Properties predicted by machine learning for possibly hypothetical materials (not first-principles results).

Crystal & Symmetry & Case & Method & Result \\
\hline
Zr-terminated zirconium diboride (0001)/CuZn(110) interface & - & - & ML-r2SCAN+rVV10 & spacing 2.37 Å \\
K$_{3}$In$_{3}$Si$_{3}$PbS$_{13}$ & P$\bar{1}$ & evaluated at temperature T = 300 K & ML-r2SCAN+rVV10 & median free path (heat carriers) 12.5 nm \\